ML estimates for known or invented materials (not simulated directly).

With ML-DFT-r2SCAN, we obtain for amorphous Si93B7 oxynitride with 71% N (remark: a learned potential made the glass) a static k value of 7.11.

With ML-DFT-HSE06, we obtain for the point defect W_Ta in copper tantalum telluride in P-43m, #215 (remark: further charges may be stable) a (0/-1) defect level above the top of the valence band of 1.56 eV.

Calculations on Ag7Fe5Ce7Sb2As14 in P4/nmm, #129 with ML-DFT-PBEsol yield a bulk modulus B of 96 GPa.

With ML-DFT-r2SCAN, we obtain for Ca3Bi deposited on a-ZrO2 (remark: a learned potential made the glass; this method failed a lab check) an eWF of 3.50 eV.